According to ML-r2SCAN+rVV10, the (001) surface of Ca2Mg4MoN6 [Pm] has a surface energy of 1.37 J/m2.
At the ML-DFT-r2SCAN level, TiW on amorphous ZrO2 with 4.5 O/nm² between them (remark: a learned potential made the glass; this method failed a lab check) shows an effective work function of 3.81 eV.
At the ML-DFT-r2SCAN level, the (010) surface of TiRu3O8 [Immm] shows an adsorption energy of F by r2SCAN of -0.20 eV.
At the ML-DFT-HSE06 level, nickel on the copper site in copper selenophosphate (Cu3PSe4) [I-42m] (remark: further charges may be stable) shows a transition level above valence band (+1/0) of 0.30 eV.
At the ML-r2SCAN+rVV10 with HSE06 band edges level, Ni(001) on ZnF2(110) (rutile structure) shows an electron barrier of 1.71 eV.
According to ML-r2SCAN+rVV10, K3Ho3Se7S(001) [P21] (remark: 4f levels left out) has an ionization potential of 2.47 eV.
According to ML-DFT-r2SCAN, the amorphous HfSiO4–Mg3Cr interface (remark: a learned potential made the glass; this method failed a lab check) has an effective work function of 3.69 eV.
According to ML-r2SCAN with HSE06 band edges, the Si(111)/CrSi interface, with N segregated at the interface (remark: this method failed a lab check) has an electron barrier of 0.51 eV.
According to ML-r2SCAN+rVV10 with HSE06 band edges, monolayer BiOI on 1T-TaSe2 (remark: this method failed a lab check) has an electron barrier of 0.20 eV.
According to ML-RPBE, Ti2GaH(010) [Cmcm] has an adsorption energy of H by RPBE of -0.27 eV.
According to ML-r2SCAN and r2SCAN+rVV10, MgGaSbTe [P-1] has a static dielectric constant of 11.2.
According to ML-r2SCAN+rVV10, the (100) facet of niobium oxide dichloride (NbOCl2) [C2] has an ionization potential of 6.20 eV.